Calculated results with some random noise added

orthorhombic Si2N2O [Cmc21], diffusion of interstitial Pd, net charge 0 by approximate DFT (r2SCAN) => migration barrier (along [0 0 1]) 0.57 eV
wurtzite AlN [P63mc], C on N's site next to Y on Al's site by approximate hybrid DFT (HSE06) (remark: C_N–Y_Al(+4) may not be converged; C_N(+4) may not be converged) => binding energy (positive if they attract) (C_N(+4) + Y_Al(0) → C_N–Y_Al(+4)) 1.11 eV
4H-SiC [P63mc], As on Si's site next to interstitial C by approximate hybrid DFT (HSE06) => binding energy (positive if they attract) (between neutral defects) 0.91 eV
monoclinic ZrO2 [P21/c], complex of Ta at the Zr position and N at the O position by approximate hybrid DFT (HSE06) => binding energy (positive if they attract) (N_O(+4) + Ta_Zr(+1) → N_O–Ta_Zr(+5)) -0.66 eV
cubic Sc2O3, complex of Zr at the Sc position and Mg at the Sc position by approximate hybrid DFT (HSE06) => transition level above valence band (0/-2) 5.63 eV
diamond-cubic Ge [Fd-3m], S on Ge's site next to interstitial O by approximate hybrid DFT (HSE06) => binding energy (positive if they attract) (Fermi level at the valence band's top) 0.41 eV
2H-WSe2, complex of a W monovacancy and Cl at the Se position by approximate hybrid DFT (HSE06) (remark: Cl_Se–v_W(-3) may not be converged; at or just beyond a band edge in HSE06) => transition level below conduction band (-2/-3) 0.69 eV
diamond cubic Si [Fd-3m], complex of interstitial F and a substitutional In dopant by approximate hybrid DFT (HSE06) => binding energy (positive if they attract) (Fermi level at the valence band's top) 0.29 eV
rhombohedral LaAlO3, complex of an Al monovacancy and Mg at the Al position by approximate hybrid DFT (HSE06) => binding energy (positive if they attract) (Fermi level at mid-gap) -1.11 eV
zinc-blende BAs [F-43m], diffusion of interstitial Br, singly negative by approximate DFT (r2SCAN) => migration barrier (in all three dimensions) 0.79 eV
Ca1 F2 [Fm-3m], complex of a F self-interstitial and a F self-interstitial by approximate hybrid DFT (HSE06) => transition level above valence band (-1/-2) 2.16 eV
fluorite-type CoSi2 [Fm-3m], Co-vacancy-assisted migration of Co-site Sn by approximate DFT (r2SCAN) (remark: In r2SCAN the search met a form with two or more host atoms on other elements' sites, 1.5 eV under the path's top) => migration barrier (in all three dimensions) 2.57 eV
bixbyite Y2O3 [Ia-3], diffusion of interstitial Ru, doubly positive by approximate hybrid DFT (HSE06) (remark: At the highest saddle the closed shell isn't the lowest electronic state; If the spin changes on the way, to 2 unpaired electrons, the barrier in r2SCAN could be as low as 3.00 eV; If the spin changes on the way, to 2 unpaired electrons, the barrier in HSE06 could be as low as 3.08 eV; If the spin changes on the way, to 4 unpaired electrons, the barrier in r2SCAN in the smaller cell could be as low as 3.35 eV) => migration barrier (in all three dimensions) 3.9 eV
theta-Al2O3 [C2/m], Mg on Al's site by approximate hybrid DFT (HSE06) => transition level above valence band (+1/0) 0.4 eV
α-SnO, complex of Na at the Sn position and In at the Sn position by approximate hybrid DFT (HSE06) => binding energy (positive if they attract) (Fermi level at the valence band's top) 0.33 eV
wurtzite GaN [P63mc], complex of O at the N position and Cd at the Ga position by approximate hybrid DFT (HSE06) => binding energy (positive if they attract) (between neutral defects) 3.94 eV
AlAs [F-43m], Be migration by the interstitial mechanism, zinc-blende, charge +2 by approximate hybrid DFT (HSE06) => migration barrier (in all three dimensions) 1.01 eV
monoclinic Ga2O3, complex of S at the O position and Fe at the Ga position by approximate hybrid DFT (HSE06) (remark: Fe_Ga–S_O(+4) may not be converged) => transition level above valence band (+4/+2) 1.06 eV
zinc-blende GaAs [F-43m], complex of a Ga monovacancy and Zn at the Ga position by approximate hybrid DFT (HSE06) (remark: Zn_Ga–v_Ga can rearrange into a lower defect; v_Ga can rearrange into a lower defect) => binding energy (positive if they attract) (Zn_Ga(-1) + v_Ga(-1) → Zn_Ga–v_Ga(-2)) -0.15 eV
HfO2 [Pca21], C on O's site next to C on O's site by approximate hybrid DFT (HSE06) (remark: a level of C_O–C_O may be missing) => binding energy (positive if they attract) (C_O(0) + C_O(0) → C_O–C_O(0)) 5.31 eV
zinc-blende ZnSe [F-43m], complex of N at the Se position and N at the Se position by approximate hybrid DFT (HSE06) => binding energy (positive if they attract) (N_Se(-1) + N_Se(-1) + 5 h⁺ → N_Se–N_Se(+3)) 3.05 eV
β-Si3N4, complex of Mg at the Si position and C at the N position by approximate hybrid DFT (HSE06) (remark: C_N–Mg_Si can rearrange into a lower defect) => transition level below conduction band (+2/+1) 4.85 eV
wurtzite ZnO [P63mc], Mg on Zn's site next to interstitial H by approximate hybrid DFT (HSE06) => binding energy (positive if they attract) (between neutral defects) 0.52 eV
WC-type TaN [P-6m2], N-vacancy-assisted migration of N-site S by approximate DFT (r2SCAN) => migration barrier (within the (0 0 1) plane) 5.17 eV
α-quartz SiO2, complex of S at the O position and S at the O position by approximate hybrid DFT (HSE06) => binding energy (positive if they attract) (between neutral defects) 0.12 eV
zinc-blende GaSb [F-43m], Ga-vacancy-assisted migration of Ga-site Be, net charge -4 by approximate DFT (r2SCAN) (remark: The guest and the vacancy have formal charges of one sign, so they may repel, and be kept together only by the definition) => migration barrier (in all three dimensions) 1.78 eV
ordered zinc-blende In0.5Ga0.5As [P-4m2], diffusion of interstitial C, doubly positive by approximate DFT (r2SCAN) => migration barrier (within the (0 0 1) plane) 1.14 eV
sphalerite-type CdTe, complex of In at the Cd position and Cl at the Te position by approximate hybrid DFT (HSE06) => binding energy (positive if they attract) (between neutral defects) 1.31 eV
rock-salt MgO, complex of Na at the Mg position and N at the O position by approximate hybrid DFT (HSE06) => binding energy (positive if they attract) (N_O(0) + Na_Mg(-1) → N_O–Na_Mg(-1)) 0.04 eV
2H-WS2 [P63/mmc], C on S's site next to C on S's site by approximate hybrid DFT (HSE06) => transition level above valence band (-1/-2) 0.94 eV
ordered ferroelectric Hf0.5Zr0.5O2 [Pc], diffusion of interstitial P, net charge +5 by approximate hybrid DFT (HSE06) (remark: r2SCAN's barrier changed by -0.33 eV from the smaller supercell to the larger, so it may not be converged in the cell's size) => migration barrier (along [1 0 0]) 1.63 eV
zinc-blende ZnS [F-43m], diffusion of interstitial Na, singly positive by approximate DFT (r2SCAN) => migration barrier (in all three dimensions) 0.29 eV